Predictions of a model fitted to DFT for materials that may not exist (not calculations).

| Formula | Method | Remark | n-type Schottky barrier height [eV] |
|---|---|---|---|
| Cmce Ga(111) on Fm-3m BaO(100) | ML-r2SCAN+rVV10 with HSE06 band edges | this method failed a lab check | 0.4 |
| film of vanadium monoboride (010) (Cmcm) on lanthanum copper oxyselenide (100) (P4/nmm) | ML-r2SCAN+rVV10 with HSE06 band edges | this method failed a lab check | 1.0 |
| Pm-3m NdZn(100) on F-43m ScPtSb(110) | ML-r2SCAN+rVV10 with HSE06 band edges | this method failed a lab check; 4f levels left out | 0.8 |
| Pnma Ir3Si4(100) on Cmcm SnSe(010) | ML-r2SCAN+rVV10 with HSE06 band edges | this method failed a lab check | 0.1 |
| film of Nb<sub>3</sub>Pt(111) (Pm-3n) on sodium bifluoride (01-12) (R-3m) | ML-r2SCAN+rVV10 with HSE06 band edges | this method failed a lab check | 2.0 |
| film of titanium monoxide (20-1) (C2/m) on gallium selenide (0001) (P-6m2) | ML-r2SCAN+rVV10 with HSE06 band edges | this method failed a lab check | 0.5 |
| film of scandium digermanide (010) (Cmcm) on lutetium oxide (100) (Ia-3) | ML-r2SCAN+rVV10 with HSE06 band edges | this method failed a lab check | 1.5 |
| film of titanium nitride (100) (Fm-3m) on ceria(110) (Fm-3m) | ML-r2SCAN+rVV10 with HSE06 band edges | this method failed a lab check | 0.8 |
| Pnma Cr3C(010) on P63/mmc BN(0001), fit 2 | ML-r2SCAN+rVV10 with HSE06 band edges | this method failed a lab check | 2.1 |
| film of MgPd(110) (Pm-3m) on barium metasilicate (001) (P2<sub>1</sub>2<sub>1</sub>2<sub>1</sub>) | ML-r2SCAN+rVV10 with HSE06 band edges | this method failed a lab check | 1.8 |
| I4/mcm CuAl2(110) on I-42d SiO2(101) | ML-r2SCAN+rVV10 with HSE06 band edges | this method failed a lab check | 2.8 |
| film of silver(111) (Fm-3m) on bismuth selenide (0001) (R-3m) | ML-r2SCAN+rVV10 with HSE06 band edges | this method failed a lab check | -1.0 |
| film of calcium(110) (Fm-3m) on zinc telluride (110) (F-43m) | ML-r2SCAN+rVV10 with HSE06 band edges | this method failed a lab check | 0.8 |
| film of ruthenium aluminide (110) (Pm-3m) on aluminum nitride (10-10) (P6<sub>3</sub>mc) | ML-r2SCAN+rVV10 with HSE06 band edges | this method failed a lab check | 3.0 |
| Fm-3m Ag(100) on 6H SiC(10-10) | ML-r2SCAN+rVV10 with HSE06 band edges | this method failed a lab check | 1.7 |
| film of niobium diselenide (0001) (P6<sub>3</sub>/mmc) on germanium telluride (11-20) (R3m) | ML-r2SCAN+rVV10 with HSE06 band edges | this method failed a lab check | 0.8 |